Surrogate-model predictions

4H-SiC, Sb substituting for Si paired with one Mg atom in place of a host C atom at nearest-neighbour distance by surrogate HSE06 (remark: shallow levels aren't counted) => (0/-1) level measured from the valence band maximum 1.58 eV